# Neural-network predictions (not first-principles results)

When a stack with a mixed oxide of germanium (50%) and samarium (50%) between amorphous SiO2 and amorphous HfO2 is calculated with ML-r²SCAN (remark: a learned potential made the glass; this method failed a lab check; the HfO2 is largely crystalline), the ΔVth is -0.263 V.
When YAlRuAs2 (R32, No. 155) is calculated with ML-r²SCAN, the bulk modulus K is 111 GPa.
When the interface between Na (110) and LaInO3 (100) is calculated with ML-r²SCAN+rVV10 (remark: this method failed a lab check), the work of separation W_sep is 1.10 J/m².
When a H(i) center in Hf3Mg5Ti2O15 (Pbam, No. 55) is calculated with an ML model of the study of a defect (r²SCAN, against HSE06's band edges) (remark: further charges may be stable), the ΔHf of the defect at EF = E_VBM + Eg/2 in its most favorable growth limit is 0.09 eV.
When amorphous Sn61Zr28Ti7Sr4 oxide is calculated with ML-r²SCAN+rVV10 (remark: a learned potential made the glass), the elastic modulus (E) is 125 GPa.
We ran ML-r²SCAN on Re3Ru on amorphous Al2O3 with 7 O/nm² between them (remark: a learned potential made the glass; this method failed a lab check) and found that its effective work function is 5.49 eV.
We ran ML-HSE06 on Na2Mg3F8 (C2/m) and found that its predicted energy gap is 8.96 eV.
We ran ML-r²SCAN+rVV10 on the CsGaBr3(010) surface (P21/c, No. 14) and found that its surface formation energy is 0.17 J/m².
When the Mg2CuN(001) surface (Cmcm, No. 63) is calculated with ML-r²SCAN, the WF is 3.62 eV.
When a NdPO4 (001)/Bi2O2Se (101) stack is calculated with ML-r²SCAN+rVV10 (remark: this method failed a lab check), the work of separation W_sep is 0.54 J/m².
When ZrNi2Al5 (I4/mmm) is calculated with ML-r²SCAN, the ħω_p is 4.12 eV.
When glassy Si–Zr–O–N (29.5 at.% Si, 5.6 at.% Zr, 54.5 at.% O and 10.4 at.% N) is calculated with ML-r²SCAN (remark: a learned potential made the glass), the static k value is 6.01.
We ran ML-r²SCAN with HSE06's shift on glassy Hf–Li–O (28.8 at.% Hf, 9.1 at.% Li and 62.1 at.% O) (remark: a learned potential made the glass; this method failed a lab check) and found that its predicted Tauc bandgap Eg is 5.56 eV.
We ran ML-r²SCAN+rVV10 on Cs2KRbO2 (P4/nmm, No. 129) and found that its electron band mass is 0.43 m_0.
We ran ML-PBEsol on the (116) surface of CaZnGa3 (I-4m2) and found that its surface formation energy is 0.94 J/m².
We ran ML-r²SCAN on the Ti3MoMn2(130) surface (Cmmm, No. 65) and found that its surface formation energy is 2.05 J/m².